## Te2SeO4F6 [P-4, #81]
ML-r2SCAN results
shear modulus μ: 8.2 GPa

## Mn3Co2As3Ir6Ru7 [R3]
ML-r2SCAN results
shear modulus μ: 116 GPa

## MoWO2(PO4)2 [Pmmm, #47]
ML-r²SCAN+U+rVV10 results
shear modulus μ: 51 GPa

## Sc3Ge3N [Cmcm, #63]
ML-PBEsol results
shear modulus μ: 57 GPa

## C19H14N2O4 [P-1]
ML-r²SCAN+rVV10 results
shear modulus μ: 5.8 GPa

## K3Ga4CoBr12Cl5 [I41/amd, #141]
ML-r²SCAN+U results
shear modulus μ: 5.9 GPa

## Gd2Ni3Sb [R-3m, #166]
ML-r²SCAN+rVV10 results
shear modulus μ: 47.2 GPa

## CuTe4PtRh [R-3m, #166]
ML-r²SCAN+rVV10 results
shear modulus μ: 28.0 GPa

## BaSc3Sb4Pd8 [P63/mmc, #194]
ML-r²SCAN+rVV10 results
shear modulus μ: 36.8 GPa

## Sc3Zn4HgBi3Te14 [P63mc]
ML-r²SCAN+rVV10 results
shear modulus μ: 19.4 GPa

## Rb2ZrS4 [Pbca]
ML-r2SCAN results
shear modulus μ: 11.5 GPa

## Mg19P2N10Te [P63/mmc, #194]
ML-r2SCAN results
shear modulus μ: 58 GPa

## Co4Ga13 [C2/m, #12]
ML-r2SCAN results
shear modulus μ: 57 GPa

## LuNi2Y3 [I4/mmm, #139]
ML-r2SCAN results
shear modulus μ: 29.8 GPa

## SrGdBi [I4/mmm, #139]
ML-LDA results
shear modulus μ: 24.5 GPa

## EuNiSi [P213, #198]
ML-r2SCAN results
shear modulus μ: 29.2 GPa